| Crystal | Method | Remark | E [GPa] |
|---|---|---|---|
| glassy Ta₀.₅₆Si₀.₂₁Ti₀.₁₉Al₀.₀₄O₂.₂₆ | ML-r2SCAN+rVV10 | a learned potential made the glass | 87 |
| glassy silicon tantalum oxynitride (Ta/(Si+Ta) = 0.07, N/(N+O) = 0.13) | ML-r2SCAN+rVV10 | a learned potential made the glass | 85 |
| glassy yttrium zirconium oxynitride (Zr/(Y+Zr) = 0.45, N/(N+O) = 0.2) | ML-r2SCAN+rVV10 | a learned potential made the glass | 122 |
| amorphous Ti49Pb40Ni11 oxide | ML-r2SCAN+rVV10 | a learned potential made the glass | 59 |